Surrogate-model predictions for real and hypothetical materials

We ran ML-r²SCAN with hybrid band edges on amorphous Ti<sub>0.6</sub>Ta<sub>0.4</sub>O<sub>2.2</sub> on gallium arsenide (remark: a learned potential made the glass; this method failed a lab check) and found that its CBO (Ti<sub>0.6</sub>Ta<sub>0.4</sub>O<sub>2.2</sub> relative to GaAs) is 0.80 eV.
We ran ML-r²SCAN with hybrid band edges on amorphous Hf2La2O7 on Si3Ge (remark: a learned potential made the glass; this method failed a lab check) and found that its CBO (Hf<sub>2</sub>La<sub>2</sub>O<sub>7</sub> relative to Si<sub>3</sub>Ge) is 2.08 eV.
When amorphous Ta<sub>0.6</sub>Ga<sub>0.4</sub>O<sub>2.1</sub> on germanium is calculated with ML-r²SCAN with hybrid band edges (remark: a learned potential made the glass; this method failed a lab check), the CBO (Ta<sub>0.6</sub>Ga<sub>0.4</sub>O<sub>2.1</sub> relative to Ge) is 1.88 eV.
When amorphous Zr<sub>0.6</sub>Ti<sub>0.4</sub>O<sub>1.2</sub> on gallium nitride is calculated with ML-r²SCAN with hybrid band edges (remark: a learned potential made the glass; this method failed a lab check), the CBO (Zr<sub>0.6</sub>Ti<sub>0.4</sub>O<sub>1.2</sub> relative to GaN) is 0.78 eV.